Machine-learning estimates for possibly hypothetical materials

[ML-DFT (r2SCAN)] HfVCu2Au2 (P-6m2): plasma energy ħω_p = 2.6 eV
[ML-DFT (r2SCAN)] CoNi4Pd (Cmmm, #65): plasma energy ħω_p = 6.3 eV
[ML-DFT (r2SCAN)] Ir5Nb4Sn (P4/mmm, #123): plasma energy ħω_p = 6.4 eV
[ML-DFT (r2SCAN)] As8In6Ni6SrTe15 (P-3m1, #164): plasma energy ħω_p (r2SCAN) = 1.7 eV
[ML-r2SCAN+rVV10] Ac2PPtRu (P4/nmm, #129): plasma energy ħω_p = 3.2 eV
[ML-DFT (r2SCAN)] C3HfTi2 (Immm, #71): plasma energy ħω_p (r2SCAN) = 3.6 eV
[ML-r2SCAN+rVV10] Ag5Br5Cl2 (P-1, #2): plasma energy ħω_p = 1.8 eV
[ML-r2SCAN+rVV10] Cl6ReTl (R-3, #148): plasma energy ħω_p = 1.1 eV
[ML-DFT (r2SCAN)] Bi3TeTi12 (Pmmm, #47): plasma energy ħω_p = 2.1 eV
[ML-DFT (r2SCAN)] FeMg2Si12Sr11Ti8 (Imma, #74): plasma energy ħω_p = 1.2 eV
[ML-DFT (r2SCAN)] In4Pd3RhY2 (P-4m2, #115): plasma energy ħω_p = 4.4 eV
[ML-DFT (r2SCAN)] AuPd2Zr (I4/mmm, #139): plasma energy ħω_p = 4.5 eV
[ML-DFT (r2SCAN)] Y3Mg2Cd2InBi (R3m): plasma energy ħω_p = 2.6 eV
[ML-r2SCAN, from the Fermi surface] V5Cr4Pd (P4/mmm): average unscreened plasma frequency = 3.8 eV
[ML-DFT (r2SCAN)] V2TcRu (Fm-3m): plasma energy ħω_p = 5.2 eV
[ML-r2SCAN+rVV10] Sc2Te3V (C2/m, #12): plasma energy ħω_p = 1.4 eV